Rough figures, taken from calculations and perturbed at random.

In approximate HSE06, the Eb for neutral pair from neutral constituents (isolated defects minus complex) associated with a Ge–O defect pair (Ge_La–O_i) in hexagonal lanthanum oxide (P-3m1) is about 1.63 eV.
If you need the Eb for neutral pair from neutral constituents (isolated defects minus complex) for Mg on Al's site next to N on O's site in α-Al2O3 (R-3c), approximate HSE06 gives about 1.1 eV.
The approximate HSE06 data give the Eb for neutral pair from neutral constituents (isolated defects minus complex) for a Zn–Ni defect pair (Zn_Si–Ni_i) in diamond cubic silicon as 1.24 eV.
For the Eb for neutral pair from neutral constituents (isolated defects minus complex) of Ge on C's site next to S on C's site in C (Fd-3m), approximate HSE06 yields -0.1 eV.
The approximate HSE06 result for the Eb for neutral pair from neutral constituents (isolated defects minus complex) of a C–Pt defect pair (CSi–PtSi) in diamond cubic silicon (Fd-3m) is 0.64 eV.
We consider Al on Ga's site next to Zn on Ga's site in InGaZnO4 (P2/m, an ordered alloy), for which the approximate HSE06 Eb for neutral pair from neutral constituents (isolated defects minus complex) is about -0.1 eV.
In the approximate HSE06 description of P on In's site next to P on In's site in zinc-blende InP (F-43m), the Eb for neutral pair from neutral constituents (isolated defects minus complex) is 1.16 eV.
The approximate HSE06 number for the Eb for neutral pair from neutral constituents (isolated defects minus complex) of Ga on Cd's site next to a vacancy of Cd in zinc-blende CdTe (F-43m) is 1.01 eV.
For a Ga–H defect pair (Ga_Al–H_i) in theta-alumina (C2/m), the approximate HSE06 Eb for neutral pair from neutral constituents (isolated defects minus complex) is about 0.10 eV.
The table lists the approximate HSE06 Eb for neutral pair from neutral constituents (isolated defects minus complex) for a Si–vacancy defect pair (SiAl–VAl) in θ-alumina (remark: the host may rearrange around Si_Al–v_Al(0)) as 6.01 eV.
According to approximate HSE06, the Eb for neutral pair from neutral constituents (isolated defects minus complex) for an O–vacancy defect pair (ON–VB) in h-boron nitride (remark: v_B can rearrange into a lower defect) equals 6.38 eV.
